{"formula": "CrHf31Au16", "sg": "Pm", "xc": "ML-DFT-r2SCAN", "K0 [GPa]": 139}